Estimates, from a fitted model

For each compound: ML-estimated thermal conductivity κ [W/(m K)]; ML-estimated bulk modulus B [GPa]; ML-estimated indentation hardness [GPa]
As2BeGe: 37.1 78 8.7
Cu0.68Ag0.291Li0.009InTe2: 1.61 40.0 1.66
CeOS2Sb (P4/nmm, no. 129): 0.96 71 2.70
AlNaS2 (Pna21, no. 33): 3.36 36.5 1.81
Ba2GaHoTe5: 0.66 33.0 1.91
Bi2CuTb: 22.6 68 1.57
InK3S3: 1.24 21.7 0.88
NaO6YZr2: 2.52 145 9.7
Cd2.12P2Zn0.88: 1.89 66 2.42
BiLiTe2: 0.70 30.4 0.79
AlS3Tl3: 0.54 20.0 0.71
Sr0.1Pb0.9Se: 1.03 51 0.60
K2Hg3Se4: 0.427 24.0 0.72
Ba3YAlO6: 1.41 101 7.1
FeP3: 17.7 144 11.2
P3Ru2Se6: 6.9 33.0 3.12